The ML-estimated melting point T_m of Rb3Gd2I9 is roughly 876 K.
Rb10Ge2O9 exhibits an ML-estimated melting point of 1100 K.
Re3Nb, ML-estimated melting point: 2800 kelvin (RT)
Answer: the room-temperature ML-estimated melting point T_m of Cs2CaSi5O12 is 1702 K.